an ML model of a dielectric-dependent hybrid with spin–orbit coupling predicts that Ba0.5Ca0.5HfO3/SrZr0.5Hf0.5O3 on LaScO3(001) (remark: this method failed a lab check) has a barrier height for holes going from the first layer to the second layer of 0.02 eV. ML-r2SCAN+U gives Bi2 O4 Zn1 (space group P4_2/ncm) a G of 22.3 GPa. ML-r2SCAN gives the (3-2-12) surface of Ca3La(BO3)3 (space group R-3) a VBM depth below vacuum of 5.27 eV. ML-r2SCAN gives a crystalline V3Nb gate on amorphous ZrO2, interfacial oxygen 7 nm⁻² (remark: a learned potential made the glass) an unrelaxed W_sep of 3.18 J m⁻². ML-r2SCAN+rVV10 with HSE06 band edges predicts that single-layer SnSe in contact with NbS2 (remark: this method failed a lab check) has a barrier height Φ_Bn of 1.55 eV. an ML model of a learned potential gives Sr-Si-Al-O glass (cation ratio Sr:Si:Al = 57:38:5) a density ρ of 3.76 g/cc. ML-r2SCAN predicts that the Al(Au) alloy at 400 K has a Gibbs energy of GB segregation of -0.47 eV. ML-r2SCAN+rVV10 with HSE06 band edges predicts that Pm-3m K3OI(100) with a P2/c ScTaO4(110) overlayer has a barrier height for holes going from the film to the substrate of -2.06 eV. ML-r2SCAN predicts that Ca1 F2 O2 Rh1 Sr1 (space group P2_1/m) (at 300 K) has a lattice thermal conductivity κ_l in the absence of isotopic disorder of 4.8 W/(m K). ML-r2SCAN+rVV10 with HSE06 band edges gives R-3m CuCrO2(1-102) with a R-3m RbTmS2(10-11) overlayer (remark: 4f levels left out) a barrier height for holes going from the film to the substrate of -0.24 eV. ML-r2SCAN, from the Fermi surface gives CeRhGe (space group P-62m) an average Drude plasma frequency of 1.83 eV. ML-r2SCAN+rVV10 predicts that a (201)-oriented surface of Cl7 Cs1 Dy2 (space group Pnma) (from the bulk band edges) (remark: 4f levels left out) has a VBM depth below vacuum of 7.85 eV. ML-HSE06 predicts that Cl6 Mn1 Th1 (space group C2/m) has an estimated energy gap of 4.55 eV. ML-r2SCAN+rVV10 gives Pm-3m RbCaF3(100)/P6_3/mmc Ru(0001) (remark: this method failed a lab check) a work of separation W_sep of 0.76 J m⁻². ML-r2SCAN predicts that the (111) surface of Zr9Pt7N2 (space group Pm-3m) has an electron work function of 3.77 eV. ML-r2SCAN gives a (111)-oriented surface of La4 N2 O3 (space group Fdd2) a γ_surf of 0.75 J m⁻².